# Output of a DFT surrogate (not calculations)

- HfZrGa16Cu4Ru4 [P4/nmm]: ML-r2SCAN resistivity times mean free path 31.7 ×10⁻¹⁶ Ω m²
- intermetallic IrGa [Pnma]: ML-r2SCAN resistivity times mean free path 11.3 ×10⁻¹⁶ Ω m²
- La2Pd4SeAl3 [P-4m2]: ML-r2SCAN resistivity times mean free path 16.1 ×10⁻¹⁶ Ω m²
- HfMg4Zn16Cr3 [R3]: ML-r2SCAN resistivity times mean free path 27.9 ×10⁻¹⁶ Ω m²
- Ca2Te6Ir3PtAu [P1]: ML-r²SCAN+rVV10 resistivity times mean free path 54.1 ×10⁻¹⁶ Ω m²
- cerium iron germanide (CeFe2Ge2) [I4/mmm]: ML-r2SCAN resistivity times mean free path 29.5 ×10⁻¹⁶ Ω m²
- intermetallic Ba6Fe4Ag7Pd7 [R3m]: ML-r²SCAN+U resistivity times mean free path 42.8 ×10⁻¹⁶ Ω m²
- intermetallic Ag4Zn5Sn [Immm]: ML-r2SCAN resistivity times mean free path 11.3 ×10⁻¹⁶ Ω m²